Estimated by a model fitted to DFT

With ML-estimated r2SCAN+rVV10, we obtain for a trigonal Te(10-10)/cubic CuI(100) stack a work of separation W_sep of 0.33 J m-2.

With ML-estimated r2SCAN+rVV10, we obtain for a tetragonal Ta2Se(001)/pyrochlore Bi2Ru2O7(100) stack a work of separation W_sep of 0.58 J m-2.